# Approximate values from a learned model for real and hypothetical materials (not first-principles results)

We ran ML-r2SCAN with HSE06 band edges on Pd on Zn's site in ZnF2 [Fm-3m] (remark: further charges may be stable) and found that its E_c − ε(0/1-) is 0.92 eV.
When Eu on Ga's site in AgGaTeSe [Cc] is calculated with ML-r2SCAN+rVV10 with HSE06 band edges (remark: further charges may be stable), the E_c − ε(0/1-) is 0.79 eV.
We ran ML-HSE06 on N on Te's site in Mg3TeSe2 [Cc] (remark: further charges may be stable) and found that its E_c − ε(0/1-) is 2.77 eV.
We ran ML-r2SCAN with HSE06 band edges on the point defect V_{Cu} in tetragonal CuInS₂ [I4̄2d] (remark: further charges may be stable) and found that its E_c − ε(0/1-) is 1.13 eV.
We ran ML-r2SCAN+rVV10 with HSE06 band edges on the point defect Y_{K} in monoclinic K₃BAs₂ [C2/c] (remark: further charges may be stable) and found that its E_c − ε(0/1-) is 0.10 eV.
We ran ML-HSE06 on the point defect Hᵢ in monoclinic Bi₁₀Mo₃O₂₄ [C2] (remark: further charges may be stable) and found that its E_c − ε(0/1-) is 0.34 eV.
We ran ML-r2SCAN with HSE06 band edges on the point defect K_{Ba} in orthorhombic Ba₂Ge [Pnma] (remark: further charges may be stable) and found that its E_c − ε(0/1-) is 0.28 eV.
We ran ML-DD-RSH-CAM on the point defect O_{As} in tetragonal CdIn₂GeAs₄ [I4̄2m] (remark: further charges may be stable) and found that its E_c − ε(0/1-) is 0.01 eV.